Estimates, from a fitted model

For each compound: ML-estimated fusion temperature [K]; ML-estimated highest zone-centre phonon frequency [cm⁻¹]; ML-estimated characteristic Debye temperature [kelvins]; ML-estimated volume per atom [Å³]
LiLaCl$_4$ = 946 270 250 24.4
Sb$_2$S = 832 250 210 26.7
AlP0.17Sb0.83 = 1331 400 310 27.2
CuAs$_2$Pd$_3$ = 1050 230 210 15.02
Rb$_3$SbS$_3$ = 906 320 160 33.6
CdNi$_2$ (Pnma) = 1250 260 300 13.45
Gd$_2$Cu$_{17}$ = 1305 250 300 13.80
ZrFe = 1805 220 390 16.30